Estimates for ideal, clean interfaces

surrogate r2SCAN+rVV10 predicts that orthorhombic Cs2P3(111)/orthorhombic KCuO2(010) has an ideal work of separation (W_sep) of 0.47 J/m2.
surrogate r2SCAN+rVV10 gives tetragonal PtS(100)/cubic Cs2PtCl6(111) an ideal work of separation (W_sep) of 0.67 J/m2.
surrogate r2SCAN+rVV10 gives cubic TiW(110) [bcc (110)]/hexagonal Zr5Ge3(10-10) an ideal work of separation (W_sep) of 4.38 J/m2.
surrogate r2SCAN+rVV10 predicts that cubic RbH(110)/tetragonal Pb2ZrTiO6(100) [perovskite (110)] has an ideal work of separation (W_sep) of 1.03 J/m2.
surrogate r2SCAN+rVV10 gives I41/amd YSi2(001) on I-42d CuInTe2(001) (remark: this method failed a lab check: work of separation) an ideal work of separation (W_sep) of 1.19 J/m2.
surrogate r2SCAN+rVV10 predicts that bcc W(111)/cubic ZnS(111)B (remark: this method failed a lab check: work of separation) has an ideal work of separation (W_sep) of 2.24 J/m2.
surrogate r2SCAN+rVV10 gives hexagonal ScB2(0001)/rhombohedral RbLaO2(0001) (remark: this method failed a lab check: work of separation) an ideal work of separation (W_sep) of 0.8 J/m2.
surrogate r2SCAN+rVV10 predicts that tetragonal Hf3Te2(001)/loellingite FeAs2(101) (remark: this method failed a lab check: work of separation) has an ideal work of separation (W_sep) of 0.51 J/m2.